Estimated by a model fitted to DFT

Compound & Theory & Remark & Ideal work of separation (W$_{sep}$) [J/m2] \\
\hline
B2 YbIn (100) with a rhombohedral Zr$_3$O (10$\bar{1}$1) overlayer & ML-predicted r²SCAN+rVV10 & - & 2.59 \\
tetragonal Pd$_4$Se (001) with a hexagonal Ti$_2$AlC (0001) overlayer & ML-predicted r²SCAN+rVV10 & - & 5.05 \\
cubic ZrN (100) with a body-centered cubic W (111) overlayer & ML-predicted r²SCAN+rVV10 & - & 2.99 \\
cubic InSb (100) with a CsCl-type VTc (100) overlayer & ML-predicted r²SCAN+rVV10 & this method failed a lab check: work of separation & 3 \\